Values estimated by a neural network for possibly hypothetical materials (not simulated directly)

formula	theory	remark	energy of formation from the elements [eV atom⁻¹]
amorphous Hf-Ga-Ti-Li-O-N (cation ratio Hf:Ga:Ti:Li = 34:28:22:16, N/(N+O) = 0.35)	ML-r2SCAN+rVV10	a learned potential made the glass	-2.40
amorphous Si–P–Se (22 at.% Si, 8 at.% P and 70 at.% Se)	ML-r2SCAN+rVV10	a learned potential made the glass	-0.23
amorphous BaAlOx (Ba:Al = 53:47)	ML-r2SCAN+rVV10	a learned potential made the glass	-3.18
amorphous Ga–Te–S (30 at.% Ga, 35 at.% Te and 35 at.% S)	ML-r2SCAN+rVV10	a learned potential made the glass	-0.39
amorphous Al55Ni45 oxide	ML-r2SCAN+rVV10	a learned potential made the glass	-2.63
amorphous zinc bismuth indium oxide (Bi/(Zn+Bi+In) = 0.08, In/(Zn+Bi+In) = 0.08)	ML-r2SCAN+rVV10	a learned potential made the glass	-1.53
amorphous Al–Si–B (71 at.% Al, 19 at.% Si and 10 at.% B)	ML-r²SCAN	a learned potential made the glass	0.12
amorphous As–Te–Se (18 at.% As, 45 at.% Te and 37 at.% Se)	ML-r2SCAN+rVV10	a learned potential made the glass	0.07
amorphous In–Sb–Te (8 at.% In, 20 at.% Sb and 72 at.% Te)	ML-r2SCAN+rVV10	a learned potential made the glass	-0.03
amorphous TaAs (atomic ratio Ta:As = 60:40)	ML-r2SCAN+rVV10	a learned potential made the glass	-0.31
amorphous TaTiPbOx (Ta:Ti:Pb = 60:35:5)	ML-r2SCAN+rVV10	a learned potential made the glass	-3.06
amorphous SiPOx (Si:P = 64:36)	ML-r2SCAN+rVV10	a learned potential made the glass	-2.69
amorphous Fe–Ni–C (64 at.% Fe, 17 at.% Ni and 19 at.% C)	ML-r²SCAN	a learned potential made the glass	0.19
amorphous B0.522C0.299N0.179:H (33 at.% H, mass density 1.851 g cm⁻³)	ML-r2SCAN+rVV10	a learned potential made the glass	-0.14
amorphous Si-Sr-P-O-N (cation ratio Si:Sr:P = 64:32:4, N/(N+O) = 0.44)	ML-r2SCAN+rVV10	a learned potential made the glass	-2.24
amorphous Te89B11 oxide	ML-r2SCAN+rVV10	a learned potential made the glass	-1.20
amorphous ZnGeBiOx (Zn:Ge:Bi = 47:32:21)	ML-r2SCAN+rVV10	a learned potential made the glass	-1.60
amorphous SnSiGaNbOx (Sn:Si:Ga:Nb = 56:22:15:7)	ML-r2SCAN+rVV10	a learned potential made the glass	-2.09
amorphous Fe–Cu–B (84 at.% Fe, 8 at.% Cu and 8 at.% B)	ML-r²SCAN	a learned potential made the glass	0.12
amorphous Zr–Te–S (35 at.% Zr, 54 at.% Te and 11 at.% S)	ML-r2SCAN+rVV10	a learned potential made the glass	-0.76
amorphous Al-Si-Sc-O-N (cation ratio Al:Si:Sc = 82:12:6, N/(N+O) = 0.14)	ML-r2SCAN+rVV10	a learned potential made the glass	-2.93
amorphous Fe–Nb–Si–B (30 at.% Fe, 7 at.% Nb, 5 at.% Si and 58 at.% B)	ML-r²SCAN	a learned potential made the glass	-0.03
amorphous Zn37W28Ga23In12 oxide	ML-r2SCAN+rVV10	a learned potential made the glass	-1.95
amorphous HfNbBaOx (Hf:Nb:Ba = 55:38:7)	ML-r2SCAN+rVV10	a learned potential made the glass	-3.37
amorphous Ge–Sb–Se (19 at.% Ge, 27 at.% Sb and 54 at.% Se)	ML-r2SCAN+rVV10	a learned potential made the glass	-0.14
amorphous aluminum sodium oxide (Na/(Al+Na) = 0.12)	ML-r2SCAN+rVV10	a learned potential made the glass	-3.14
amorphous SiZnTiOx (Si:Zn:Ti = 72:22:6)	ML-r2SCAN+rVV10	a learned potential made the glass	-2.75
amorphous As–Se–S (33 at.% As, 21 at.% Se and 46 at.% S)	ML-r2SCAN+rVV10	a learned potential made the glass	-0.02
amorphous AlTiHfYOx (Al:Ti:Hf:Y = 45:29:18:8)	ML-r2SCAN+rVV10	a learned potential made the glass	-3.41
amorphous Cu–Ba (59 at.% Cu and 41 at.% Ba)	ML-r²SCAN	a learned potential made the glass	-0.03
amorphous La77Fe23 oxide	ML-r2SCAN+rVV10	a learned potential made the glass	-3.39
amorphous In-Ca-O-N (cation ratio In:Ca = 89:11, N/(N+O) = 0.6)	ML-r2SCAN+rVV10	a learned potential made the glass	-0.88